# A fitted model's guesses for known or invented materials

When Hf8Sc10TaAl2Au2 (P4/mmm, No. 123) is calculated with ML-DFT-r2SCAN, the K0 is 89 GPa.
We ran ML-DFT-r2SCAN on CaCo2P2 (I4/mmm, No. 139) and found that its K0 is 111 GPa.
We ran ML-r2SCAN+rVV10 on C8H2Cu2Cl12O (C2/c, No. 15) and found that its K0 is 12.2 GPa.
When Re5Sn3S2F30 (P4bm, No. 100) is calculated with ML-DFT-r2SCAN, the K0 is 17.3 GPa.
We ran ML-r2SCAN+U on NiMnTiO4 (Pnma, No. 62) and found that its K0 is 166 GPa.
When TiVNi (Cmmm, No. 65) is calculated with ML-DFT-r2SCAN, the K0 is 167 GPa.
When Y2Rh3IrAs4 (P-4m2, No. 115) is calculated with ML-DFT-r2SCAN, the K0 is 155 GPa.
When Al2Cr2Mo3W (P312, No. 149) is calculated with ML-DFT-r2SCAN, the K0 is 195 GPa.
We ran ML-r2SCAN+U on SrMg2V2O8 (I41/acd, No. 142) and found that its K0 is 105 GPa.
We ran ML-DFT-r2SCAN on La5Ga2Te2 (Cmce) and found that its K0 is 48.8 GPa.
We ran ML-DFT-r2SCAN on Mg5Ir6Al (Immm, No. 71) and found that its K0 is 171 GPa.
We ran ML-DFT-r2SCAN on LiTaPd2 (Fm-3m, No. 225) and found that its K0 is 154 GPa.
We ran ML-DFT-r2SCAN on Sr2NiAgSn4 (Amm2, No. 38) and found that its K0 is 55 GPa.
We ran ML-DFT-r2SCAN on HfV6Rh (P4/nmm) and found that its K0 is 168 GPa.
When SrMgTe2 (R-3m) is calculated with ML-r2SCAN+rVV10, the K0 is 42.1 GPa.
We ran ML-r2SCAN+U on Ca3CoTi2O9 (P-31c) and found that its K0 is 178 GPa.
We ran ML-r2SCAN+rVV10 on Hf3In5Cu3SnBi5 (P63/mmc) and found that its K0 is 70 GPa.
We ran ML-DFT-r2SCAN on Cs2MgBeAs2 (Ibam, No. 72) and found that its K0 is 24.5 GPa.
We ran ML-DFT-r2SCAN on Co2Ni6Te4SeS3 (Fdd2, No. 43) and found that its K0 is 66 GPa.
We ran ML-DFT-r2SCAN on TiCoGe2 (P4/mmm) and found that its K0 is 152 GPa.
When LaIrAl11 (C2/m, No. 12) is calculated with ML-DFT-r2SCAN, the K0 is 98 GPa.
When Sr6Cu2SbAs3 (P4/mmm, No. 123) is calculated with ML-r2SCAN+rVV10, the K0 is 41.9 GPa.
We ran ML-DFT-r2SCAN on BaSr4Sc (C2/m) and found that its K0 is 12.5 GPa.
When CdTe3 (Im-3m, No. 229) is calculated with ML-DFT-r2SCAN, the K0 is 53 GPa.
We ran ML-DFT-r2SCAN on HoSeGa4 (Pbam) and found that its K0 is 69 GPa.
We ran ML-r2SCAN+rVV10 on KMgH3 (P63/mmc, No. 194) and found that its K0 is 32.2 GPa.
When Mn4As3P (Pm) is calculated with ML-DFT-r2SCAN, the K0 is 70 GPa.
When Ti3FePd2Rh6 (P21/c, No. 14) is calculated with ML-DFT-r2SCAN, the K0 is 221 GPa.
We ran ML-DFT-r2SCAN on TaHfB2 (P21/m) and found that its K0 is 248 GPa.
When La2MgBe3Zn2Co3Pt (Pmm2, No. 25) is calculated with ML-DFT-r2SCAN, the K0 is 84 GPa.
When BaPdF4 (Fddd, No. 70) is calculated with ML-DFT-r2SCAN, the K0 is 50.0 GPa.
When HoNiAl4 (Cmcm, No. 63) is calculated with ML-r2SCAN+rVV10, the K0 is 105 GPa.